These calculated values have been blurred a little, so none is exact

approximate HSE06 gives F at a site normally held by O directly beside Y substituting for Hf in Hf0.5Zr0.5O2 in hafnia's polar orthorhombic form, with Hf and Zr in alternate (001) planes a binding energy (positive if they attract) (F_O(-1) + Y_Hf(-1) → F_O–Y_Hf(-2)) of 0.19 eV.
approximate HSE06 predicts that the Ti_Mo-H_i complex in molybdenite (MoS2) in P63/mmc has a binding energy associated with Ti_Mo(-2) + H_i(+1) → Ti_Mo–H_i(-1) of 1.51 eV.
approximate HSE06 gives a nearest-neighbor pair of an O interstitial and a H_i interstitial in beta-Ga2O3 in C2/m a defect-pair binding energy for H_i(+1) + O_i(0) → H_i–O_i(+1) of 0.51 eV.
approximate r2SCAN gives the Mo_Zr-V_Zr pair in ZrN (rock-salt) (remark: The lowest form has the vacancy as far from the guest as the definition allows, so they may repel, and be kept together only by the definition) a migration barrier (in all three dimensions) of 3.75 eV.
approximate HSE06 gives the nearest-neighbour pair of Li at an interstitial site and the Zn_Ga substitutional defect in wurtzite GaN in P63mc a binding energy in the neutral charge state of 3.01 eV.
approximate HSE06 gives a single Ca atom replacing Hf next to Si at a site normally held by Hf in monoclinic HfO2 (remark: the host may rearrange around Ca_Hf–Si_Hf(0); the host may rearrange around Ca_Hf(0)) a binding energy of the neutral pair of 1.11 eV.
approximate HSE06 gives Al at a site normally held by Sc adjacent to Al at a site normally held by Sc in bixbyite Sc2O3 a binding energy, neutral complex from neutral partners of -0.37 eV.
approximate HSE gives a substitutional gold dopant paired with a vanadium interstitial defect in diamond cubic silicon an ε(0/+1) − E_v of 0.27 eV.
approximate HSE06 gives a complex of a Nb_Zr substitution and interstitial O in monoclinic ZrO2 a binding energy (positive if they attract) (Nb_Zr(+1) + O_i(-2) → Nb_Zr–O_i(-1)) of 0.64 eV.
approximate HSE06 gives Si replacing a Ge atom beside substitutional F on the O sublattice in alpha-quartz GeO2 a binding energy at E_F = the host's own trapped hole's level of 0.03 eV.
approximate HSE06 gives As on the Si sublattice directly beside As on the Si sublattice in zinc-blende SiGe (an ordered alloy) (remark: As_Si–As_Si(+2) can rearrange into a lower defect; As_Si–As_Si can rearrange into a lower defect) a binding energy (positive if they attract) (As_Si(+1) + As_Si(+1) → As_Si–As_Si(+2)) of -0.23 eV.
approximate HSE06 gives a complex of a P_Si substitution and a S atom occupying an O site in low quartz (SiO2) a pair binding energy at total charge -1 of 0.88 eV.
approximate HSE06 predicts that one Y atom in place of a host La atom next to substitutional Y on the La site in hexagonal La2O3 (remark: a level of Y_La(-1) may be missing) has a binding energy (positive if they attract) (Fermi level at the conduction band's bottom) of -0.41 eV.
approximate HSE06 predicts that the Al_In-C_O pair in bixbyite In2O3 (remark: Al_In–C_O(+6) may not be converged; C_O(+6) may not be converged) has a binding energy (positive if they attract) (Fermi level at mid-gap) of 1.09 eV.
approximate HSE06 predicts that the Sc_Si-F_i pair in 4H-SiC has a binding energy (Fermi level at the valence band's top) of 1.11 eV.
approximate HSE06 gives the first-neighbour pair formed by substitutional S on the N site and a single Si atom replacing Al in wurtzite AlN in P63mc an energy gain upon S_N(0) + Si_Al(+1) → S_N–Si_Al(+1) of 0.33 eV.
approximate HSE06 gives Cl on Te's site next to a vacancy of Cd in zinc-blende CdTe in F-43m a (+1/-1) level measured from the valence band maximum of 0.51 eV.
approximate HSE06 predicts that a nearest-neighbor pair of a vacancy on the W site and N substituting for S in bulk 2H-WS2 has a reaction energy gain for N_S(-1) + v_W(0) → N_S–v_W(-1) of 0.17 eV.
approximate HSE06 predicts that a Li_Zn substitution paired with Li at a Zn site in wurtzite ZnO has a transition level for 0/-1 relative to the VBM of 0.44 eV.
approximate HSE06 gives a complex of one Mg atom in place of a host C atom and the V_C defect at nearest-neighbour separation in cubic diamond (C) (remark: Mg_C–v_C(-3) may not be converged) an association energy for Mg_C(-2) + v_C(-1) → Mg_C–v_C(-3) of 6.59 eV.
approximate HSE06 predicts that a complex of the tin vacancy and a H_i interstitial in rutile SnO2 (remark: the host may rearrange around v_Sn–H_i(0); v_Sn–H_i can rearrange into a lower defect) has a depth of the 0/-2 level below the CBM of 0.63 eV.
approximate HSE06 gives the nearest-neighbour configuration of a single Si atom replacing Al and the Zr-on-Al substitution in sapphire (Al2O3) a binding energy (positive if they attract) (Fermi level at mid-gap) of -0.26 eV.
approximate HSE06 gives the V_Ge-H_i pair in germanium a binding energy, neutral complex from neutral partners of 2.61 eV.
approximate HSE06 predicts that one In atom in place of a host Ga atom immediately neighbouring As on the Ga sublattice in zinc-blende GaAs in F-43m has a transition level for +1/0 relative to the VBM of 1.52 eV.